Estimated by a model fitted to DFT

- GeO2 (P42/mnm), Bi migration by the interstitial mechanism, rutile, charge +3: ML-estimated r2SCAN meta-GGA migration barrier 1.61 eV
- polar orthorhombic HfO$_{2}$, migration of the N interstitial, 3- charge state: estimated r2SCAN meta-GGA migration barrier 1.28 eV